Output of a DFT surrogate for known or invented materials

We ran ML-r2SCAN on MnCu4 (I4/m) and found that its phonon free energy at 50 K is 31.1 meV per atom. We ran ML-r2SCAN+rVV10 on Ca5Te4Se (P3m1) and found that its phonon free energy at 50 K is 22.6 meV per atom. When Cu2NiMnO6 (P312) is calculated with ML-r2SCAN+U, the phonon free energy at 50 K is 72.3 meV per atom. When SrGa2P2 (P63/mmc) is calculated with ML-r2SCAN, the phonon free energy at 50 K is 36.0 meV per atom. When Cu5W2O13 (C2/m) is calculated with ML-r2SCAN+U, the phonon free energy at 50 K is 69.3 meV per atom. We ran ML-r2SCAN+U on ScMnSiO5 (P-1) and found that its phonon free energy at 50 K is 82.1 meV per atom. We ran ML-r2SCAN on Na4HfCr2PdS9 (Pnma) and found that its phonon free energy at 50 K is 37.4 meV per atom. When Nb6Ni3As4Pd6 (P-3m1) is calculated with ML-r2SCAN, the phonon free energy at 50 K is 30.2 meV per atom.